* Si3Mo(PO4)6 (space group R3): ML-r2SCAN predicted bandgap volume deformation potential αV -1.52 eV
* Sr3Cd2WCl2O7 (space group P-43m): ML-r2SCAN predicted bandgap volume deformation potential αV -1.49 eV
* rhombohedral CaPd(NO3)2 (space group R-3, No. 148): ML-r2SCAN predicted bandgap volume deformation potential αV 0.10 eV
* cubic RbAg3HfS4 (space group P-43m, No. 215): ML-r²SCAN+rVV10 predicted bandgap volume deformation potential αV -1.05 eV
* triclinic C24H40N2O12 (space group P-1, No. 2): ML-r²SCAN+rVV10 predicted bandgap volume deformation potential αV 0.99 eV
* Mn2GaCr3Se8 (space group R-3m): ML-r2SCAN predicted bandgap volume deformation potential αV 0.30 eV
* tetragonal Ag2HfGeO5 (space group P4/nmm, No. 129): ML-r2SCAN predicted bandgap volume deformation potential αV 0.30 eV
* orthorhombic Na4(SbO4)(OH) (space group Pnma, No. 62): ML-r2SCAN predicted bandgap volume deformation potential αV -2.89 eV
* Tl2Ag2TiSe4 (space group P42/mcm): ML-r²SCAN+rVV10 predicted bandgap volume deformation potential αV 1.95 eV
* rhombohedral LiGdTe2 (space group R-3m, No. 166): ML-r2SCAN predicted bandgap volume deformation potential αV 3.56 eV
* orthorhombic Pr2GeS5 (space group Pbam, No. 55): ML-r2SCAN (remark: 4f levels left out) predicted bandgap volume deformation potential αV 0.05 eV
* TlSmSn2S6 (space group P21): ML-r²SCAN+rVV10 (remark: 4f levels left out) predicted bandgap volume deformation potential αV 2.67 eV
* triclinic KLa2YTiCoS7 (space group P1, No. 1): ML-r²SCAN+rVV10 predicted bandgap volume deformation potential αV 1.44 eV
* CaCdGe2As4O16 (space group I-4m2): ML-r²SCAN+U predicted bandgap volume deformation potential αV -7.54 eV
* triclinic LaZn3BiSe5SO12 (space group P-1, No. 2): ML-r²SCAN+rVV10 predicted bandgap volume deformation potential αV 0.07 eV
* triclinic Sr2SbIrO6 (space group P-1, No. 2): ML-r2SCAN predicted bandgap volume deformation potential αV -4.31 eV